{"compound": "Zr3O (0001) [R-3c] on top of AuBr (001) [P4_2/ncm]", "method": "ML-r²SCAN+rVV10", "remark": "this method failed a lab check", "work of separation [J m-2]": 2.60}
{"compound": "InGaN2 (100) [Pmc2_1] [wurtzite (11-20)] on top of Tl2PtCl6 (111) [Fm-3m]", "method": "ML-r²SCAN+rVV10", "remark": "this method failed a lab check", "work of separation [J m-2]": 0.58}
{"compound": "PdCoO2 (01-12) [R-3m] on top of SnSe (010) [Cmcm]", "method": "ML-r²SCAN+rVV10", "remark": "this method failed a lab check", "work of separation [J m-2]": 0.88}
{"compound": "Nb5Se4 (110) [I4/m] on top of ZrO2 (001) [P4_2/nmc]", "method": "ML-r²SCAN+rVV10", "remark": "this method failed a lab check", "work of separation [J m-2]": 0.82}
{"compound": "AgYTe2 (100) [P-42_1m] on top of Ga2O3 (0001) [R-3c], lattice match 3", "method": "ML-r²SCAN+rVV10", "remark": "this method failed a lab check", "work of separation [J m-2]": 0.59}
{"compound": "Cs2PtCl6 (100) [Fm-3m] on top of KCuO2 (010) [Cmcm]", "method": "ML-r²SCAN+rVV10", "remark": "this method failed a lab check", "work of separation [J m-2]": 0.23}
{"compound": "Ga2O3 (100) [C2/m] on top of AlSb (110) [F-43m]", "method": "ML-r²SCAN+rVV10", "remark": "this method failed a lab check", "work of separation [J m-2]": 0.60}
{"compound": "Ni3Si (111) [Pm-3m] on top of ZrB2 (10-11) [P6/mmm]", "method": "ML-r²SCAN+rVV10", "remark": "this method failed a lab check", "work of separation [J m-2]": 4.00}
{"compound": "Sr (10-11) [P6_3/mmc] on top of InP (110) [F-43m]", "method": "ML-r²SCAN+rVV10", "remark": "this method failed a lab check", "work of separation [J m-2]": 1.69}
{"compound": "TaS2 (0001) [P6_3/mmc] on top of Gd2O3 (110) [Ia-3]", "method": "ML-r²SCAN+rVV10", "remark": "this method failed a lab check", "work of separation [J m-2]": 0.56}
{"compound": "YNi2 (111) [Fd-3m] on top of ScSe (100) [Fm-3m], lattice match 2", "method": "ML-r²SCAN+rVV10", "remark": "this method failed a lab check", "work of separation [J m-2]": 1.83}
{"compound": "Ag (111) [Fm-3m] on top of CuBS2 (101) [I-42d]", "method": "ML-r²SCAN+rVV10", "remark": "this method failed a lab check", "work of separation [J m-2]": 1.21}
{"compound": "Fm-3m NaBr(110) on I-42d CuBS2(110)", "method": "ML-r²SCAN+rVV10", "remark": "this method failed a lab check", "work of separation [J m-2]": 0.26}
{"compound": "Nb (100) [Im-3m] on top of ZrPtGe (001) [Pnma]", "method": "ML-r²SCAN+rVV10", "remark": "this method failed a lab check", "work of separation [J m-2]": 4.07}
{"compound": "Ti3AlN (110) [Pm-3m] on top of PbSnO3 (100) [P4mm]", "method": "ML-r²SCAN+rVV10", "remark": "this method failed a lab check", "work of separation [J m-2]": 4.46}
{"compound": "Fm-3m Pb(111) on Fm-3m NaCl(100), fit 2", "method": "ML-r²SCAN+rVV10", "remark": "this method failed a lab check", "work of separation [J m-2]": 0.27}
{"compound": "AgLaOS (102) [P4/nmm] on top of ZnS (100) [Fm-3m]", "method": "ML-r²SCAN+rVV10", "remark": "this method failed a lab check", "work of separation [J m-2]": 0.99}
{"compound": "HfSiO4 (100) [I4_1/amd] on top of Ag2BaSnS4 (001) [I222]", "method": "ML-r²SCAN+rVV10", "remark": "this method failed a lab check", "work of separation [J m-2]": 0.68}
{"compound": "HfIr3 (111) [Pm-3m] on top of CuNbO3 (021) [C2/m]", "method": "ML-r²SCAN+rVV10", "remark": "this method failed a lab check", "work of separation [J m-2]": 2.18}
{"compound": "CdSe (111)A [F-43m] on top of PtP2 (100) [Pa-3]", "method": "ML-r²SCAN+rVV10", "remark": "this method failed a lab check", "work of separation [J m-2]": 1.05}
{"compound": "Ni3C (01-12) [R-3c] on top of CaSnF6 (01-12) [R-3]", "method": "ML-r²SCAN+rVV10", "remark": "this method failed a lab check", "work of separation [J m-2]": 0.84}
{"compound": "I4/mcm TlInSe2(110) on I4/mcm Nb5Ge3(101)", "method": "ML-r²SCAN+rVV10", "remark": "this method failed a lab check", "work of separation [J m-2]": 1.56}
{"compound": "CuAu3 (111) [Pm-3m] on top of RbPrSe2 (10-14) [R-3m]", "method": "ML-r²SCAN+rVV10", "remark": "this method failed a lab check", "work of separation [J m-2]": 0.88}
{"compound": "Hf (0001) [P6_3/mmc] on top of InGaSb2 (100) [P-4m2] [zincblende (110)]", "method": "ML-r²SCAN+rVV10", "remark": "this method failed a lab check", "work of separation [J m-2]": 2.32}